Surrogate-model predictions

- 4H-SiC, vanadium incorporated on the C sublattice adjacent to B incorporated on the Si sublattice: ML-HSE06 hybrid DFT association energy (neutral defects, energy cost of separating the pair) 3.51 eV
- ordered Hf₀.₅Zr₀.₅O₂ (Pc), Se–La complex (Se_O–La_Hf), ordered alloy: ML-HSE06 hybrid DFT (remark: shallow levels aren't counted) trap depth E_c − E_t (+7/+5) 4.96 eV